Estimates, from a fitted model

For each compound: ML-estimated Debye temperature [K]; ML-estimated highest zone-center phonon frequency [wavenumbers]; ML-estimated enthalpy of formation [eV per atom]
Cd6Rh25Se27: 260 260 -0.40
LuCuGa3: 302 250 -0.46
MnCl0.4F3.6: 269 700 -2.24
Ga6SbRh: 263 260 -0.30
AgScS2: 264 340 -1.43
ScCu4Ag: 308 300 -0.21
I4/mmm CaScSnO4: 510 690 -3.02
GaP0.99O0.01: 438 380 -0.52